Update: ScTa₆ ML-estimated hardness is 2.84 GPa.

It is well established that the ML-estimated Vickers hardness of Al₅Co₃O₁₂ (Ia3̄d) is 20.6 gigapascals.